{"compound": "CaSnPd2PbF10", "space_group": "C2/c", "method": "ML-r²SCAN", "hole mass [m_e]": 7}
{"compound": "C13H14Cl2Si2Sn", "space_group": "P21/m", "method": "ML-r2SCAN+rVV10", "hole mass [m_e]": 4}
{"compound": "ZnAlAsSe", "space_group": "Pmm2", "method": "ML-r2SCAN+rVV10", "hole mass [m_e]": 0.4}
{"compound": "HPSrZn", "space_group": "P3m1", "method": "ML-HSE06 with spin-orbit coupling where it matters, averaged at 300 K, over all directions", "mean hole mass in HSE06 [mₑ]": 0.5}
{"compound": "O₄PbRb₄", "space_group": "P2₁/c", "method": "ML-r2SCAN+rVV10", "hole mass [m_e]": 15}
{"compound": "Al₈Ca₃O₁₈Sc₂", "space_group": "P2₁", "method": "ML-r²SCAN", "hole mass [m_e]": 13}
{"compound": "BeN₆Pa₂Sr₃", "space_group": "C2/m", "method": "ML-r²SCAN", "hole mass [m_e]": 1.3}
{"compound": "BeCl₂", "space_group": "R3m", "method": "ML-r2SCAN+rVV10", "hole mass [m_e]": 2.1}
{"compound": "F₂₄Ge₄Np₃Sn₂", "space_group": "P1", "method": "ML-r2SCAN+rVV10", "hole mass [m_e]": 21}
{"compound": "Mg₃O₁₆V₈Zn", "space_group": "C2", "method": "ML-r2SCAN+U", "hole mass [m_e]": 8}
{"compound": "C₆H₆N₄S₄", "space_group": "C2/c", "method": "ML-r2SCAN+rVV10", "hole mass [m_e]": 5}
{"compound": "C₁₈H₁₄F₂O₄S", "space_group": "P1̄", "method": "ML-r2SCAN+rVV10", "hole mass [m_e]": 12}
{"compound": "C₆H₁₆GaNO", "space_group": "P2₁", "method": "ML-r2SCAN+rVV10", "hole mass [m_e]": 8}
{"compound": "PbAc2F8", "space_group": "R3", "method": "ML-r²SCAN", "hole mass [m_e]": 7}
{"compound": "Ba₅OS₄", "space_group": "I4", "method": "ML-r2SCAN+rVV10", "hole mass [m_e]": 1.3}
{"compound": "C₇H₇Cl₂AgNO", "space_group": "P1̄", "method": "ML-r2SCAN+rVV10", "hole mass [m_e]": 7}
{"compound": "Ba₃Cu₃O₈Pd", "space_group": "C2/m", "method": "ML-r²SCAN", "hole mass [m_e]": 4}
{"compound": "AcLaO₁₀Tc₂", "space_group": "P4̄m2", "method": "ML-r²SCAN", "hole mass [m_e]": 7}
{"compound": "F₇K₂Mo", "space_group": "Pmn2₁", "method": "ML-r2SCAN+U", "hole mass [m_e]": 26}
{"compound": "C16H10FIOS", "space_group": "P-1", "method": "ML-r2SCAN+rVV10", "hole mass [m_e]": 7}
{"compound": "MgMnO₈Se₂", "space_group": "P2₁/c", "method": "ML-r²SCAN", "hole mass [m_e]": 13}
{"compound": "AuInMoS₄", "space_group": "P2₁/c", "method": "ML-r2SCAN+rVV10", "hole mass [m_e]": 1.0}
{"compound": "Cu₆O₁₆Tc₅", "space_group": "C2", "method": "ML-r2SCAN+U", "hole mass [m_e]": 8}
{"compound": "C₆H₂₀Br₄N₂O₂Pb", "space_group": "P2₁/c", "method": "ML-r2SCAN+rVV10", "hole mass [m_e]": 0.6}
{"compound": "Ge₂MnNa₄Se₆", "space_group": "C2", "method": "ML-r²SCAN", "hole mass [m_e]": 4}
{"compound": "CoClF", "space_group": "P42/mmc", "method": "ML-r2SCAN+U", "hole mass [m_e]": 2.8}
{"compound": "Cu₂O₁₄SrV₄", "space_group": "P1̄", "method": "ML-r²SCAN", "hole mass [m_e]": 5}
{"compound": "C₁₄H₉BrN₂", "space_group": "P2₁", "method": "ML-r2SCAN+rVV10", "hole mass [m_e]": 6}
{"compound": "C₁₀H₈Cl₂N₂OPb", "space_group": "C2", "method": "ML-r2SCAN+rVV10", "hole mass [m_e]": 4}
{"compound": "SrZr₂O₄(OH)₂·2H₂O", "space_group": "P2₁/c", "method": "ML-r²SCAN", "hole mass [m_e]": 8}
{"compound": "Ni6V2W2O17", "space_group": "R32", "method": "ML-r2SCAN+U", "hole mass [m_e]": 7}
{"compound": "C₂CsO₆Sb", "space_group": "C2/c", "method": "ML-r²SCAN", "hole mass [m_e]": 6}